{"compound": "amorphous SiO₂–HfO₂ dielectric stack incorporating a layer of Li–Gd–O with cation fractions of 75% Li and 25% Gd", "method": "ML-r2SCAN", "remark": "a learned potential made the glass; this method failed a lab check; the HfO2 is largely crystalline", "threshold shift [V]": -0.772}
{"compound": "Sc₃In₅TaO₁₄", "space_group": "P321", "method": "ML-r2SCAN", "formation energy [eV/atom]": -2.60}
{"compound": "Ni₇Ir₃Sb₄", "space_group": "C2/m", "method": "ML-r2SCAN", "plasma frequency [eV]": 2.87}
{"compound": "Cu₂MgSnSe₄", "space_group": "I4̄", "system": "sodium substitutional on magnesium (Na(Mg)), Δμ at the growth limit of lowest defect ΔHf", "method": "ML-r2SCAN with HSE06 band edges", "remark": "further charges may be stable", "formation energy with Fermi level in mid gap [eV]": 0.68}
{"compound": "a-HfO₂ with an AlIr overlayer, interfacial oxygen 7 nm⁻²", "method": "ML-r2SCAN", "remark": "a learned potential made the glass", "unrelaxed work of separation [J/m²]": 3.78}
{"compound": "amorphous Be2In2O5 on monolayer WSe2", "method": "ML-r2SCAN with hybrid band edges", "remark": "a learned potential made the glass; this method failed a lab check", "electron barrier [eV]": -0.35}
{"compound": "PtTeO₄", "space_group": "Fm3̄", "method": "ML-r2SCAN", "mean lattice thermal conductivity with one isotope of each element at 300 K by the Boltzmann equation in r2SCAN [W/(m K)]": 9.3}
{"compound": "La₂NbGa₃Ge₃Pd₄", "space_group": "Cmc2₁", "method": "ML-r2SCAN", "bulk modulus [GPa]": 112}
{"compound": "amorphous Sr0.6Ti0.4O1.4 on 4H-SiC", "method": "ML-r2SCAN with hybrid band edges", "remark": "a learned potential made the glass; this method failed a lab check", "electron barrier [eV]": 0.06}
{"compound": "amorphous Ge37As25Se38", "method": "ML-r2SCAN", "remark": "a learned potential made the glass", "static dielectric constant": 16.5}
{"compound": "In₀.₁₈₇₅Al₀.₁₂₅Ga₀.₆₈₇₅As₀.₁₂₅P₀.₈₇₅/HgₓMg₁₋ₓS (x = 0.3125) heterojunction on a (001) GaAs substrate", "method": "ML-HSE06 + spin-orbit coupling", "remark": "this method failed a lab check", "hole barrier from the first layer into the second [eV]": 1.24}
{"compound": "AlF₄", "space_group": "I4₁/amd", "system": "(112) slab", "method": "ML-r2SCAN", "ionization energy [eV]": 10.16}
{"compound": "Cr (110)/LaPO₄ (010) interface", "method": "ML-r2SCAN+rVV10", "remark": "this method failed a lab check", "work of separation [J/m²]": 0.94}
{"compound": "NaIn₂S₄", "space_group": "Fd3̄m", "method": "ML-r2SCAN", "bulk modulus [GPa]": 50.1}
{"compound": "Sn₂Co₅", "space_group": "C2/m", "system": "(401) slab", "method": "ML-r2SCAN", "work function [eV]": 4.50}
{"compound": "In₀.₂₅Ga₀.₇₅P₀.₃₇₅Sb₀.₆₂₅/InₓGa₁₋ₓAs (x = 0.3125) heterojunction on a (001) InP substrate", "method": "ML-HSE06 + spin-orbit coupling", "remark": "this method failed a lab check", "hole barrier from the first layer into the second [eV]": 0.40}
{"compound": "Ga₂Pt₂S₇", "space_group": "P2/m", "method": "ML-r2SCAN", "shear modulus [GPa]": 20.2}
{"compound": "Cs₂UF₆", "space_group": "P6̄2m", "method": "ML-r2SCAN+U and HSE06", "static dielectric constant": 8.4}
{"compound": "BaBrI", "space_group": "Pnma", "system": "(101) surface, from the bulk band edges", "method": "ML-r2SCAN+rVV10", "ionization energy [eV]": 6.99}
{"compound": "HfZr₆In₅", "space_group": "P2/m", "system": "(311̄) slab", "method": "ML-r2SCAN", "adsorption energy of H by r2SCAN [eV]": -1.29}
{"compound": "YGeTaO₆", "space_group": "P312", "method": "ML-r2SCAN and r2SCAN+rVV10", "electronic permittivity": 4.10}
{"compound": "glassy Sn–Ge–As (6 at.% Sn, 57 at.% Ge and 37 at.% As)", "method": "ML-r2SCAN+rVV10", "remark": "a learned potential made the glass", "density [g/cm³]": 5.30}
{"compound": "SnP2O6", "space_group": "Pbca", "system": "interstitial P", "method": "ML-HSE06", "remark": "further charges may be stable", "transition level above valence band (+1/0) [eV]": 2.88}
{"compound": "Nb₄GeC₂Sb", "space_group": "P6̄m2", "method": "ML-r2SCAN", "phonon-limited resistivity at 300 K [μΩ cm]": 27.6}